Ba5Sb2OS (P4/mmm, No. 123) | ML-r2SCAN+rVV10 | electron effective mass: 0.3 electron masses
C15H19AuClN3O (P-1, No. 2) | ML-r2SCAN+rVV10 | electron effective mass: 6 electron masses
KTcHCl6 (P1, No. 1) | ML-r2SCAN+rVV10 | electron effective mass: 14 electron masses
RaAg2GeTe2Fe2 (C2, No. 5) | ML-r2SCAN+rVV10 | electron effective mass: 1.7 electron masses